Estimates, from a fitted model

The material of interest, ScB2Fe3 (P6/mmm), has an ML-estimated c-axis length of 0.3632 nm. The material of interest, DyAgMgAs2 (P-3m1), has an ML-estimated c-axis length of 0.754 nm. The material of interest, SrCu2As1.5Sb0.5 (I4/mmm), has an ML-estimated c-axis length of 1.797 nm.